ML estimates for materials that may not exist (not simulated directly):

compound; functional; unrelaxed work of separation W_sep [J/m^2]
V(110)–monolayer MoS2 interface; ML-r2SCAN+rVV10; 2.55
monolayer HfSe2 on TiTe2; ML-r2SCAN+rVV10; 0.26
Zr(0001)–monolayer MoS2 interface; ML-r2SCAN+rVV10; 3.04
Rh(100)–monolayer α-In2Se3 (tetrahedral In down) interface; ML-r2SCAN+rVV10; 3.16